1. CuZn (110) on a Co2Si-structured dinickel silicide (210) substrate: ML-r2SCAN+rVV10 (remark: this method failed a lab check) work of separation 3.19 J/m²
2. tin (100) on a scheelite-structured YLF (112) substrate: ML-r2SCAN+rVV10 (remark: this method failed a lab check) work of separation 0.29 J/m²